Crystal & Method & Remark & Work of separation [J/m²] \\
\hline
Zn(0001) coating on orthorhombic perovskite-structured NaTaO₃(120) & ML-r2SCAN+rVV10 & this method failed a lab check & 0.42 \\
Pd(001) coating on HfO₂(001) (baddeleyite type) & ML-r2SCAN+rVV10 & this method failed a lab check & 1.48 \\
Co(0001) on TaSi2(11−21) (C40 structure) & ML-r2SCAN+rVV10 & this method failed a lab check & 4.18 \\
Rh(001) coating on FeB-structured TiSi(210) & ML-r2SCAN+rVV10 & this method failed a lab check & 5.07 \\
Cr(110) coating on orthorhombic perovskite-structured LaGaO₃(100) & ML-r2SCAN+rVV10 & this method failed a lab check & 2.48 \\
V(110) coating on Mo-terminated A15-structured Mo₃Si(110) & ML-r2SCAN+rVV10 & this method failed a lab check & 5.05 \\
Fe(110) coating on fluorite-structured SrF₂(111) & ML-r2SCAN+rVV10 & this method failed a lab check & 0.58 \\
Bi(0001) coating on ZrO₂(111) (baddeleyite type) & ML-r2SCAN+rVV10 & this method failed a lab check & 0.35 \\